Surrogate-model predictions

ML-HSE gives a complex of interstitial Ni and F at the P position in InP an E_bind (F(P)× + Niᵢ× → (F(P)-Niᵢ)×, isolated defects minus complex) of 0.65 eV.
estimated HSE gives a complex of interstitial Cu and In at the Zn position in ZnO an E_bind (In(Zn)• + Cuᵢ• → (In(Zn)-Cuᵢ)••, isolated defects minus complex) of -0.49 eV.
ML-HSE gives a complex of interstitial Cr and P at the Si position in alpha-quartz SiO₂ in P3₂21, #154 an E_bind (P(Si)• + Crᵢ× → (P(Si)-Crᵢ)•, isolated defects minus complex) of 0.82 eV.
estimated HSE gives a complex of interstitial Li and interstitial Li in GaAs (remark: shallow levels aren't counted) a transition level (2+/0) above E_v of 1.26 eV.